Estimates from a network trained on simulations for possibly hypothetical materials (not first-principles results)

According to ML-DFT-r2SCAN, Cs2Cu2GeO4 (space group R3) has a bulk elastic modulus of 27.5 GPa.